Surrogate-model predictions

Crystal & Functional & Remark & Work per unit area to separate the interface into two free surfaces [J m⁻²] \\
\hline
P4/mmm TaRu(110) on Pnma BiF3(010) & surrogate r²SCAN+rVV10 & this method failed a lab check: work of separation & 2.12 \\
Cr(100) [Im-3m]/BaBiO3(111) [C2/m] interface & surrogate r²SCAN+rVV10 & this method failed a lab check: work of separation & 2.95 \\
Co2FeAl(111) [Fm-3m]/BeS(110) [F-43m] interface & surrogate r²SCAN+rVV10 & this method failed a lab check: work of separation & 1.32 \\
Pnnm FeAs2(010) on P63mc GaN(11-20) & surrogate r²SCAN+rVV10 & - & 1.28 \\
LuRh2(111) [Fd-3m]/Mo(110) [Im-3m] interface & surrogate r²SCAN+rVV10 & - & 4.98 \\
Nb(110) [Im-3m]/Rb2CaH4(001) [I4/mmm] interface & surrogate r²SCAN+rVV10 & this method failed a lab check: work of separation & 0.45 \\
Fm-3m Ag(110) on P63/mmc Tc(0001) & surrogate r²SCAN+rVV10 & - & 2.79 \\
Cu15Si4(110) [I-43d]/Pt3Ge(112) [I4/mcm] interface & surrogate r²SCAN+rVV10 & - & 3.29 \\
Na(110) [Im-3m]/NbN(10-11) [P-6m2] interface & surrogate r²SCAN+rVV10 & - & 1.14 \\
LaZn5(11-21) [P6/mmm]/Ag(110) [Fm-3m] interface & surrogate r²SCAN+rVV10 & - & 2.09 \\
Re(0001) [P6_3/mmc]/Ca3SnO(110) [Pm-3m] interface & surrogate r²SCAN+rVV10 & this method failed a lab check: work of separation & 1.57 \\
P-6m2 NbN(10-10) on Pa-3 PtAs2(100) & surrogate r²SCAN+rVV10 & this method failed a lab check: work of separation & 1.64 \\